Estimated by a model fitted to DFT

When the cubic LaRh₂(100)/orthorhombic MoO₃(100) interface is calculated with estimated r²SCAN+rVV10 (remark: this method failed a lab check: work of separation), the interfacial work of separation is 3.13 J m-2.
When P6/mmm LaCu2(0001) on Cmcm FeAl6(001) is calculated with estimated r²SCAN+rVV10, the interfacial work of separation is 3.13 J m-2.
When Pm-3m ScPt(111) on Cmc21 BaMgF4(010) is calculated with estimated r²SCAN+rVV10 (remark: this method failed a lab check: work of separation), the interfacial work of separation is 0.99 J m-2.
When the cubic PbS(100)/orthorhombic YF₃(010) interface is calculated with estimated r²SCAN+rVV10, the interfacial work of separation is 0.34 J m-2.
We ran estimated r²SCAN+rVV10 on the hexagonal Ru(10-11)/monoclinic Sr₂Ru₃O₁₀(100) interface and found that its interfacial work of separation is 2.36 J m-2.
We ran estimated r²SCAN+rVV10 on the FeB-type ZrGe(110)/fcc Rh(111) interface and found that its interfacial work of separation is 3.72 J m-2.
When the cubic YSb(100)/orthorhombic RuSb₂(110) interface is calculated with estimated r²SCAN+rVV10 (remark: this method failed a lab check: work of separation), the interfacial work of separation is 0.79 J m-2.
When P-6m2 MoC(10-10) on I41/amd WB(001) is calculated with estimated r²SCAN+rVV10, the interfacial work of separation is 4.92 J m-2.
We ran estimated r²SCAN+rVV10 on the tetragonal Fe₂B(001)/pyrochlore Ca₂Ta₂O₇(100) interface (remark: this method failed a lab check: work of separation) and found that its interfacial work of separation is 1.12 J m-2.
We ran estimated r²SCAN+rVV10 on the Al-terminated AlB₂(0001) (aluminium diboride type)/Pd(111) interface (remark: this method has passed no lab check, and failed one on pairs that react) and found that its interfacial work of separation is 4.88 J m-2.
We ran estimated r²SCAN+rVV10 on the α-Al(111)/chalcopyrite CuBS₂(101) interface (remark: this method failed a lab check: work of separation) and found that its interfacial work of separation is 1.42 J m-2.
When the orthorhombic Zr₃AlN(021)/tetragonal TiGa₃(001) interface is calculated with estimated r²SCAN+rVV10, the interfacial work of separation is 3.27 J m-2.
We ran estimated r²SCAN+rVV10 on the cubic NiMnSb(111)/cubic YZn(100) interface and found that its interfacial work of separation is 3.01 J m-2.
We ran estimated r²SCAN+rVV10 on the tetragonal ZrO₂(100)/orthorhombic Gd₃GaO₆(110) interface and found that its interfacial work of separation is 1.82 J m-2.
We ran estimated r²SCAN+rVV10 on the L21 Co₂FeAl(110)/cubic SrTiO₃(100) interface (remark: this method failed a lab check: work of separation) and found that its interfacial work of separation is 1.47 J m-2.
When the bcc Nb(100)/C40 TaGe₂(10-11) interface is calculated with estimated r²SCAN+rVV10, the interfacial work of separation is 3.85 J m-2.
We ran estimated r²SCAN+rVV10 on the orthorhombic ScSi(010)/cubic YNiBi(110) interface (remark: this method failed a lab check: work of separation) and found that its interfacial work of separation is 1.85 J m-2.
When the cubic YPd₃(111)/bcc Mo(100) interface is calculated with estimated r²SCAN+rVV10, the interfacial work of separation is 3.51 J m-2.
We ran estimated r²SCAN+rVV10 on the YSi(111) (CrB type)/Au(111) interface (remark: this method has passed no lab check, and failed one on pairs that react) and found that its interfacial work of separation is 2.24 J m-2.
We ran estimated r²SCAN+rVV10 on Pt(111) on Al-ended Ti3AlC2(0001) (312 MAX structure) (remark: this method has passed no lab check, and failed one on pairs that react) and found that its interfacial work of separation is 4.86 J m-2.
When the hexagonal Re(0001)/tetragonal Ta₄N₅(001) interface is calculated with estimated r²SCAN+rVV10, the interfacial work of separation is 2.99 J m-2.
We ran estimated r²SCAN+rVV10 on the C15 LuIr₂(111)/CsCl-type TbZn(111) interface and found that its interfacial work of separation is 4.56 J m-2.
We ran estimated r²SCAN+rVV10 on the bct Pa(110)/tetragonal CuAl₂(101) interface and found that its interfacial work of separation is 2.99 J m-2.
We ran estimated r²SCAN+rVV10 on the hexagonal WC(10-10)/tetragonal ZrO₂(100) interface (remark: this method failed a lab check: work of separation) and found that its interfacial work of separation is 1.35 J m-2.